Estimates, from a fitted model

For each compound: ML-estimated Debye temperature [K]; ML-estimated thermal conductivity [W/(m K)]; ML-estimated melting point T_m [K]
CuZn2GaSe4: 270, 4.7, 1500
Nb0.784Pd0.016CoSb: 370, 5.7, 1600
tetragonal Lu0.043Mn2.107B2Ir5 (P4/mbm, No. 127): 300, 11, 1800
SrZr3Se2O11: 370, 2.0, 1600
Ta10I3Se40: 160, 1.1, 1100
Bi3BPd: 130, 8, 750
SrMg4Si12: 450, 6.1, 1200
Ge0.53Pt0.47: 270, 15, 1300
CaGeIr: 260, 14, 1600
RbFe2Se2: 200, 1.3, 1300
Ba2MnCo2As2O2: 270, 3.8, 1500
Zn3Bi2: 160, 1.8, 730
ZrPd1.3Ba0.7F: 230, 7.2, 1500
CeCu2Ni: 230, 21, 1100
ZrSe4Te: 180, 1.4, 1100
Tb2SnPt2: 220, 20, 1900
Pr4CdO: 220, 6.7, 1400
Bi2NS: 180, 2.1, 950
Co0.7Ni0.3Sb3: 290, 5.0, 1000
La2.91B0.09SeO7: 350, 1.8, 1900
Ti(WO4)2: 340, 3.7, 1600
Fe3CdC: 400, 11, 1400
B0.05Co0.95: 450, 46, 1500
BaInSi3: 320, 22, 1200
Zr2Al0.16Sb0.84C (P63/mmc): 410, 15, 2400
Ni0.05ZrTe2.6S0.4: 190, 5.6, 1400
TiGaCu: 390, 14, 1400
Lu2InRu: 230, 37, 1600
cubic HoGd2Mo (Im-3m, No. 229): 180, 9, 1400
Nd2Si1.8Ga0.5O4.2N3.5: 480, 3.1, 1700
BaSb: 180, 1.4, 1500
KGd(SO4)2: 360, 2.6, 1100